Machine-learning estimates, not calculations

4H-SiC [P63mc], Si_C substitution beside a Pd_Si substitution
functional: ML-HSE06
complex binding energy, Pd_Si(-2) + Si_C(0) → Pd_Si–Si_C(-2): 0.46 eV